La3Ir2Ge3 [P21/m]
functional: ML-r2SCAN
resistivity–mean free path product along the best axis: 18.1 ×10⁻¹⁶ Ω m²

monoclinic Mn2Ru2Si2N [C2/m]
functional: ML-r2SCAN
imaginary part of the dielectric function at 633 nm: 22.5

monoclinic Ni2Au6Ga [C2/m]
functional: ML-r2SCAN
luminous transmittance T_lum for a 10 nm thin film: 26.5 %

rhombohedral BaNi4P2 [R-3m]
functional: ML-r2SCAN
modulus of the electron spin polarization P(EF): 3.1 %